1. Cu₂CdSiTe₄(110)/BaSe(100) stack: ML-r2SCAN+rVV10 with HSE06 band edges valence offset (film less substrate) 0.81 eV
2. PtBi₂/Cd₂SeTe(001) contact: ML-r2SCAN with HSE06 band edges (remark: this method failed a lab check) electron barrier 0.15 eV
3. GaBiTeO₆ (P321, trigonal), (101̄0) face: an ML model of the study of adsorption in HSE06 (starting from r2SCAN's structures) adsorption energy of H2O by HSE06 -0.88 eV
4. InNiTh (P6̄2m, hexagonal), (112̄1) face: an ML model of the study of adsorption in HSE06+D4 (starting from r2SCAN's structures) adsorption energy of S by HSE06+D4 -3.03 eV